Formula	Symmetry	Method	Phonon-limited resistivity at 300 K [μΩ cm]
BiRhO2	R-3m, #166	ML-DFT-r2SCAN	12.0
AgSn2As3	Cc	ML-DFT-r2SCAN	67
MnNi5Si	P4/mmm, #123	ML-DFT-r2SCAN	10.7
LiIr2Ca2	P4/mbm, #127	ML-DFT-r2SCAN	28.3
TbPdIn	P-62m, #189	ML-DFT-r2SCAN	55
CaMg9Zn4	I4/mcm	ML-DFT-r2SCAN	16.3
Zr4AlSi	P4/mcc, #124	ML-DFT-r2SCAN	45.0
MnAl2	P4/nmm, #129	ML-DFT-r2SCAN	25.0
MnFeCoSi	Fm-3m, #225	ML-DFT-r2SCAN	35.3
Ho3Pd6Ga2	Im-3m, #229	ML-DFT-r2SCAN	73
ScHfZnGa3Al10	P4mm	ML-DFT-r2SCAN	12.1
La2Zr3Si2Ag5Au	I-4m2, #119	ML-DFT-r2SCAN	104
YMg11Pd	C2/m, #12	ML-DFT-r2SCAN	14.6
Th3Zn2N	Cmmm, #65	ML-DFT-r2SCAN	63
Zr12Zn2Mo3Pt2N9	I-4, #82	ML-DFT-r2SCAN	82
CoBe2H5	I4, #79	ML-DFT-r2SCAN	33.7